Within ML-DFT (r2SCAN), triclinic Zr3Cr2As5Pd3 (P-1, No. 2) is found to have a Drude plasma frequency of 1.75 eV. Zr3NiTeCuZn3 (P-6) was studied in ML-DFT (r2SCAN), where its Drude plasma frequency equals 2.53 eV. Within ML-DFT (r2SCAN), tetragonal yttrium titanium palladium germanide (Y2TiPd4Ge3) (P-4m2, No. 115) is found to have a Drude plasma frequency of 2.86 eV. Within ML-DFT (r2SCAN), hexagonal Sr-Rh-Bi compound SrRh6Bi4 (P-6m2, No. 187) is found to have a Drude plasma frequency of 2.76 eV. orthorhombic Ir2Sn2Ga4PaSe (Amm2, No. 38) was studied in ML-DFT (r2SCAN), where its Drude plasma frequency equals 2.74 eV. Within ML-DFT (r2SCAN), tetragonal scandium strontium arsenide (Sc5Sr2As) (I4/mcm, No. 140) is found to have a Drude plasma frequency of 1.45 eV. orthorhombic Sr-Ir-Sn compound Sr3IrSn (Pmmn, No. 59) was studied in ML-DFT (r2SCAN), where its Drude plasma frequency equals 2.35 eV. cubic Cu-Sn-Bi compound CuSnBi (F-43m, No. 216) was studied in ML-DFT (r2SCAN), where its Drude plasma frequency equals 5.28 eV. rhombohedral cesium titanium telluride (CsTiTe2) (R-3m, No. 166) was studied in ML-r2SCAN+rVV10, where its Drude plasma frequency equals 1.17 eV. Ca2Au9In3 (C222) was studied in ML-DFT (r2SCAN), where its Drude plasma frequency equals 4.80 eV. tetragonal RhGeCo2 (P4/mmm, No. 123) was studied in ML-DFT (r2SCAN), where its Drude plasma frequency equals 4.40 eV. triclinic Ca-Mg-Zn compound Ca2MgZn5 (P1, No. 1) was studied in ML-DFT (r2SCAN), where its Drude plasma frequency equals 4.26 eV. monoclinic V-Ga-Pd compound V2GaPd6 (C2/m, No. 12) was studied in ML-DFT (r2SCAN), where its Drude plasma frequency equals 2.34 eV. Ca2ZnSi (P21/m) was studied in ML-DFT (r2SCAN), where its Drude plasma frequency equals 1.07 eV. tetragonal tantalum platinum carbide (Ta4PtC4) (I4/m, No. 87) was studied in ML-DFT (r2SCAN), where its Drude plasma frequency equals 3.82 eV. Within ML-DFT (r2SCAN), ZrTaMg4 (F-43m) is found to have a Drude plasma frequency of 3.04 eV.